Estimated by a model fitted to DFT

- Fm-3m thorium monophosphide (100)/P63/mmc ZrNi3 (10-10) interface: ML-estimated r²SCAN+rVV10 work per unit area to separate the interface into two free surfaces 3.12 J m-2
- Pm-3m SrTl (110)/Fm-3m platinum (111) interface: ML-estimated r²SCAN+rVV10 work per unit area to separate the interface into two free surfaces 3.16 J m-2
- I4/mcm diiron boride (211)/Pbcn divanadium carbide (110) interface: ML-estimated r²SCAN+rVV10 work per unit area to separate the interface into two free surfaces 4.58 J m-2
- P4/mmm titanium aluminide (001)/F-43m copper(I) iodide (110) interface: ML-estimated r²SCAN+rVV10 (remark: this method failed a lab check: work of separation) work per unit area to separate the interface into two free surfaces 1.97 J m-2
- Fd-3m NdPt2 (110)/P6/mmm LaGa2 (0001) interface: ML-estimated r²SCAN+rVV10 work per unit area to separate the interface into two free surfaces 3.08 J m-2
- Cmcm YGe (010)/Fm-3m praseodymium dihydride (110) interface: ML-estimated r²SCAN+rVV10 work per unit area to separate the interface into two free surfaces 1.49 J m-2
- P63/mmc beryllium (10-11)/Fd-3m LaPt2 (111) interface: ML-estimated r²SCAN+rVV10 work per unit area to separate the interface into two free surfaces 2.91 J m-2
- Pm-3m TaIr3 (110)/P63mc molybdenum mononitride (10-10) interface: ML-estimated r²SCAN+rVV10 work per unit area to separate the interface into two free surfaces 4.75 J m-2
- Fm-3m nickel disilicide (110)/Fm-3m manganese sulfide (100) interface: ML-estimated r²SCAN+rVV10 (remark: this method failed a lab check: work of separation) work per unit area to separate the interface into two free surfaces 0.8 J m-2
- P6/mmm hafnium diboride (10-11)/C2/m barium bismuthate (111) interface: ML-estimated r²SCAN+rVV10 (remark: this method failed a lab check: work of separation) work per unit area to separate the interface into two free surfaces 3.28 J m-2
- C2/m NbAs2(001) on Pnnm Zr2Se(100): ML-estimated r²SCAN+rVV10 work per unit area to separate the interface into two free surfaces 2.04 J m-2
- R-3m MoB2(10-14) on Fm-3m Ir(111): ML-estimated r²SCAN+rVV10 work per unit area to separate the interface into two free surfaces 4.24 J m-2
- Pm-3n niobium-tin (110)/Fm-3m neodymium antimonide (100) interface: ML-estimated r²SCAN+rVV10 work per unit area to separate the interface into two free surfaces 2.22 J m-2
- P-3m1 ThCu2P2(0001) on F-43m BeTe(111)B: ML-estimated r²SCAN+rVV10 work per unit area to separate the interface into two free surfaces 1.07 J m-2
- R-3m antimony (0001)/Fm-3m silver (100) interface: ML-estimated r²SCAN+rVV10 work per unit area to separate the interface into two free surfaces 1.06 J m-2
- P4/mmm MnGa(001) on Pm-3m TiIr3(111): ML-estimated r²SCAN+rVV10 work per unit area to separate the interface into two free surfaces 4.71 J m-2